These calculated values have been blurred a little, so none is exact

- rhombohedral LaAlO3 in R-3c, vacancy of O next to a vacancy of O: approximate HSE association energy (neutral defects, energy released on pairing) 0.42 eV